Machine-learning estimates, not calculations

1. P4/nmm HfSiS(001)/Fm-3m BaO(100) interface: ML-estimated r2SCAN+rVV10 (remark: this method failed a lab check: work of separation) work of separation 0.44 J/m²
2. Fm-3m LuS(100) on P63/mmc Cd(10-11): ML-estimated r2SCAN+rVV10 work of separation 1.22 J/m²
3. P63/mmc Mg(10-11)/P42/mnm MgF2(110) interface: ML-estimated r2SCAN+rVV10 (remark: this method failed a lab check: work of separation) work of separation 0.68 J/m²
4. Imma Ca3GeO(121)/Pnma LaFeO3(100) interface: ML-estimated r2SCAN+rVV10 work of separation 1.25 J/m²